Approximate values: calculated results with some random noise added.

The approximate HSE prediction for the segregation energy from bulk Si0.5Ge0.5 of Br_i at the Si0.5Ge0.5/Si(111) heterointerface (1.95×10¹⁴ per cm²) (remark: another sort of site lies lower; the alloy is an ordered stand-in) is about 0.02 eV.
Method: approximate r²SCAN; property: ΔG_seg at grain boundaries; structure: Tc in Al at 450 K; value: about -0.34 eV.
Within the approximate HSE06 with spin–orbit coupling approximation, the conduction band discontinuity ΔEc (positive if higher in the second layer) for GaAs0.4375P0.125Sb0.4375/InP on InP(001) takes the value about -0.06 eV.
Note on a zirconium–oxygen divacancy in baddeleyite (ZrO2) (remark: the host may rearrange around v_O–v_Zr(+1); the host may rearrange around v_O–v_Zr(0)): donor level (+/0) above Ev with approximate HSE is 1.65 eV.
For the segregation energy from bulk GaAs for Cd_Al or Cd_Ga at the Al0.5Ga0.5As/GaAs(001) interface (0.78×10¹⁴ per cm²), the approximate r²SCAN value is about 0.04 eV.
The valence band discontinuity ΔEv (positive if higher in the bottom layer) for a HfSeS/W0.75Mo0.25Se2 heterobilayer (remark: this method failed a lab check: barrier for holes), according to approximate r2SCAN+rVV10 with HSE06 band edges, is 0.93 eV.
The short answer is that the approximate r2SCAN with HSE06 band edges hole injection barrier for a Mg contact to GaN (0001) (remark: this method failed its lab check) is about 1.78 eV.
Estimated highest transition state energy for dopant hopping for Ta-vacancy-assisted migration of Ta-site Zr in bcc Ta (Im-3m) (approximate r²SCAN): 0.3 eV.
Our approximate HSE estimate of the conduction band discontinuity ΔEc (positive if higher in Ge) for the interface between Ge and the Si(111) substrate is about 0.18 eV.
The approximate r²SCAN segregation energy from bulk Si0.75Ge0.25 for Sn in place of Ge or Si at the interface of Si0.75Ge0.25 on Si(001) (1.69×10¹⁴ per cm²) (remark: the alloy is an ordered stand-in) is about 0.01 eV.
System: a BiITe/GaS heterobilayer; functional: approximate r2SCAN+rVV10 with HSE06 band edges; conduction band discontinuity ΔEc (positive if higher in the top layer): -0.94 eV.
Evaluating the acceptor level (0/−) below Ec for Se on the As site adjacent to a Ga antisite on the As site in zinc-blende GaAs (F-43m) with approximate HSE gives 0.84 eV.
Property: conduction band discontinuity ΔEc (positive if higher in the second layer); system: AlAs0.125Sb0.875/Al0.5625Ga0.4375As0.875Sb0.125 on InP(001); approximate HSE06 with spin–orbit coupling value: -0.33 eV.
We report the approximate HSE ΔE for solute transfer (bulk GaAs → bulk In0.5Ga0.5P) for Sn_Ga or Sn_In at the In0.5Ga0.5P/GaAs(001) interface (1.56×10¹⁴ per cm²) as about 0.1 eV.
Approximate r2SCAN (Ansatz, relaxing) E_seg per defect for a Σ3(111) grain boundary in W with S for its tight atom: about -3.66 eV.
Note that the approximate r2SCAN+rVV10 work of separation (WoS) for rhombohedral CuRhO2 (10-14) with an orthorhombic antiperovskite Ca3AsN (100) overlayer is 2.21 J/m^2.
